Estimates from a network trained on simulations for real and hypothetical materials.

[ML-HSE] ScVO4 [I41/a], interstitial O (remark: further charges may be stable): trap level E_t − E_v (+/0) = 1.19 eV
[ML-HSE] aluminium titanate (Al₂TiO₅) [Cmcm, No. 63], cobalt on the titanium site (CoTi) (remark: further charges may be stable): trap level E_t − E_v (+/0) = 0.46 eV
[ML-HSE] AgCuZrTe₃ [P6₃mc, No. 186], fluorine on the copper site (FCu) (remark: further charges may be stable): trap level E_t − E_v (+/0) = 0.18 eV
[ML-DD-RSH-CAM] MgZnSn₂As₄ [I4̄, No. 82], aluminum on the magnesium site (AlMg) (remark: further charges may be stable): trap level E_t − E_v (+/0) = 1.09 eV
[ML-r²SCAN+rVV10 with HSE06 band edges] TlCeP₂Se₆ [P2₁/c, No. 14], phosphorus-on-thallium antisite defect (PTl) (remark: further charges may be stable): trap level E_t − E_v (+/0) = 0.79 eV
[ML-DD-RSH-CAM] Ba₂Mg₄AsP₃ [Cmc2₁, No. 36], phosphorus vacancy (VP) (remark: further charges may be stable): trap level E_t − E_v (+/0) = 1.83 eV
[ML-HSE] LaAl(BO₃)₂ [C2/c, No. 15], oxygen self-interstitial (Oᵢ) (remark: further charges may be stable): trap level E_t − E_v (+/0) = 0.77 eV
[ML-HSE] AgBeNbS4 [Pnma], Fe on Ag's site (remark: further charges may be stable): trap level E_t − E_v (+/0) = 1.09 eV
[ML-HSE] benitoite-type BaSi₄O₉, iron on the silicon site (FeSi) (remark: further charges may be stable): trap level E_t − E_v (+/0) = 0.76 eV
[ML-r²SCAN+rVV10 with HSE06 band edges] La₂SeS₂ [R3m, No. 160], fluorine on the selenium site (FSe) (remark: further charges may be stable): trap level E_t − E_v (+/0) = 2.77 eV
[ML-DD-RSH-CAM] Sc3Ga5O12 [Ia-3d], O vacancy (remark: further charges may be stable): trap level E_t − E_v (+/0) = 3.98 eV
[ML-HSE] Y₉AlGa₃Bi₃O₂₄ [Pmn2₁, No. 31], yttrium self-interstitial (Yᵢ) (remark: further charges may be stable): trap level E_t − E_v (+/0) = 2.95 eV
[ML-r²SCAN with HSE06 band edges] Ag₂BeSnS₄ [I4̄, No. 82], iodine on the sulfur site (IS) (remark: further charges may be stable): trap level E_t − E_v (+/0) = 1.57 eV
[ML-r²SCAN+rVV10 with HSE06 band edges] Ag8TiSe6 [Pmn21], Se on Ti's site (remark: further charges may be stable): trap level E_t − E_v (+/0) = 0.29 eV
[ML-HSE] CaAu₂O₄ [I4₁/a, No. 88], cobalt on the calcium site (CoCa) (remark: further charges may be stable): trap level E_t − E_v (+/0) = 0.56 eV
[ML-HSE] PuBe2ZnAs3 [R-3], Zn on As's site (remark: further charges may be stable): trap level E_t − E_v (+/0) = 0.38 eV
[ML-HSE] CA2 (CaAl₄O₇) [Pnma, No. 62], aluminum self-interstitial (Alᵢ) (remark: further charges may be stable): trap level E_t − E_v (+/0) = 6.12 eV
[ML-r²SCAN+rVV10 with HSE06 band edges] Sr3Si2As4 [C2/c], Te on As's site (remark: further charges may be stable): trap level E_t − E_v (+/0) = 1.45 eV
[ML-r²SCAN with HSE06 band edges] Na₂ZrTe₃ [C2/m, No. 12], tellurium vacancy (VTe) (remark: further charges may be stable): trap level E_t − E_v (+/0) = 1.16 eV
[ML-r²SCAN with HSE06 band edges] ThCd₂SO₃ [P1̄, No. 2], sulfur self-interstitial (Sᵢ) (remark: further charges may be stable): trap level E_t − E_v (+/0) = 0.78 eV
[ML-r²SCAN+rVV10 with HSE06 band edges] MgCdTe2 [P-4m2], Te on Cd's site (remark: further charges may be stable): trap level E_t − E_v (+/0) = 0.65 eV
[ML-HSE] zinc metasilicate (ZnSiO₃) [P2₁/c, No. 14], zinc self-interstitial (Znᵢ) (remark: further charges may be stable): trap level E_t − E_v (+/0) = 4.56 eV
[ML-r²SCAN+rVV10 with HSE06 band edges] BaScAgTe3 [Cmcm], Sc on Ag's site (remark: further charges may be stable): trap level E_t − E_v (+/0) = 0.98 eV
[ML-r²SCAN+rVV10 with HSE06 band edges] RbGaS₂ [I4̄2d, No. 122], magnesium on the rubidium site (MgRb) (remark: further charges may be stable): trap level E_t − E_v (+/0) = 2.75 eV